cubic N [#227], lattice vacancy | ML-HSE (remark: further charges may be stable) | (0/1+) level relative to the valence band maximum 2.2 eV
LaS2 [Pnma], N on S's site | ML-HSE (remark: further charges may be stable) | (0/1+) level relative to the valence band maximum 0.2 eV
CaGeO3 [Pnma], Sb on Ge's site | ML-HSE (remark: further charges may be stable) | (0/1+) level relative to the valence band maximum 3.9 eV
monoclinic Cu<sub>2</sub>ZnGeTe<sub>3</sub>S [#8], H interstitial | ML-r2SCAN+rVV10 with HSE06 band edges (remark: further charges may be stable) | (0/1+) level relative to the valence band maximum 0.4 eV